ML estimates for possibly hypothetical materials (not simulated directly):

## rock-salt LiI(100) deposited on trigonal Te(10-10)
ML-r²SCAN+rVV10 with HSE06 band edges results
valence band lineup (film measured from the substrate): -1.52 eV

## Fm-3m RbF(100) on I-42d CuGaSe2(101)
ML-r²SCAN+rVV10 with HSE06 band edges results
valence band lineup (film measured from the substrate): -2.77 eV

## I4mm Pb2ZrTiO6(100) [perovskite (110)] on Cc Ga2Se3(010)
ML-r²SCAN+rVV10 with HSE06 band edges results
valence band lineup (film measured from the substrate): -1.59 eV

## chalcopyrite AgAlTe2(110) deposited on orthorhombic OsAs2(101)
ML-r²SCAN+rVV10 with HSE06 band edges results
valence band lineup (film measured from the substrate): -0.36 eV

## InSe(0001) [P63/mmc] deposited on tetragonal ZrO2(101)
ML-r²SCAN+rVV10 with HSE06 band edges results
valence band lineup (film measured from the substrate): 2.37 eV

## orthorhombic PdSe2(001) deposited on tetragonal InGaAs2(100) [zincblende (110)], fit 4
ML-r²SCAN+rVV10 with HSE06 band edges results
valence band lineup (film measured from the substrate): 0.03 eV

## tetragonal LaOBr(001) deposited on orthorhombic LiC(112), fit 2
ML-r²SCAN+rVV10 with HSE06 band edges results
valence band lineup (film measured from the substrate): -1.09 eV

## tetragonal MgF2(100) deposited on orthorhombic GeAsSe(001)
ML-r²SCAN+rVV10 with HSE06 band edges results
valence band lineup (film measured from the substrate): -5.24 eV

## tetragonal PrOI(001) deposited on 4H SiC(0001)A
ML-r²SCAN+rVV10 with HSE06 band edges results
remark: 4f levels left out
valence band lineup (film measured from the substrate): -1.54 eV

## orthorhombic AgCuS(010) deposited on rhombohedral KNdTe2(0001)
ML-r²SCAN+rVV10 with HSE06 band edges results
remark: 4f levels left out
valence band lineup (film measured from the substrate): -1.21 eV

## orthorhombic Ca2Si(001) deposited on 6H SiC(10-10)
ML-r²SCAN+rVV10 with HSE06 band edges results
valence band lineup (film measured from the substrate): 1.39 eV

## half-Heusler VFeSb(110) deposited on tetragonal ZrO2(100)
ML-r²SCAN+rVV10 with HSE06 band edges results
valence band lineup (film measured from the substrate): 3.60 eV

## Cmm2 V2MoO8(010) on Cmc21 K2S3(100), fit 2
ML-r²SCAN+rVV10 with HSE06 band edges results
valence band lineup (film measured from the substrate): -1.54 eV

## I4/mmm Pr2O2Te(101) on P42/mnm SnO2(100)
ML-r²SCAN+rVV10 with HSE06 band edges results
remark: 4f levels left out
valence band lineup (film measured from the substrate): 3.51 eV

## orthorhombic Ge2ON2(110) deposited on cubic MnSe(100)
ML-r²SCAN+rVV10 with HSE06 band edges results
valence band lineup (film measured from the substrate): -2.47 eV

## β-BeO2H2(101) deposited on rhombohedral Bi2Te2Se(0001)
ML-r²SCAN+rVV10 with HSE06 band edges results
valence band lineup (film measured from the substrate): -3.17 eV

## PbFCl-type BaHCl(001) deposited on columbite MgNb2O6(010)
ML-r²SCAN+rVV10 with HSE06 band edges results
valence band lineup (film measured from the substrate): 1.85 eV

## I4/mmm Ba3In2O6(001) on I4/mmm Ba2ZnN2(001), fit 3
ML-r²SCAN+rVV10 with HSE06 band edges results
valence band lineup (film measured from the substrate): -1.92 eV

## R-3m Bi2Se3(0001) on Pnma LaLuO3(100)
ML-r²SCAN+rVV10 with HSE06 band edges results
valence band lineup (film measured from the substrate): 0.84 eV

## rock-salt NaI(100) deposited on cubic PbTe(110)
ML-r²SCAN+rVV10 with HSE06 band edges results
valence band lineup (film measured from the substrate): -1.62 eV

## orthorhombic ZnSb(100) deposited on rock-salt MgO(100), fit 2
ML-r²SCAN+rVV10 with HSE06 band edges results
valence band lineup (film measured from the substrate): 1.42 eV

## c-BN(110) deposited on tetragonal Nd2O2Te(101)
ML-r²SCAN+rVV10 with HSE06 band edges results
remark: 4f levels left out
valence band lineup (film measured from the substrate): -4.12 eV

## hexagonal MnTe(10-12) deposited on cubic SrS(100)
ML-r²SCAN+rVV10 with HSE06 band edges results
valence band lineup (film measured from the substrate): 1.84 eV

## hexagonal BeO(10-10) deposited on rhombohedral NaTmS2(0001)
ML-r²SCAN+rVV10 with HSE06 band edges results
remark: 4f levels left out
valence band lineup (film measured from the substrate): -4.73 eV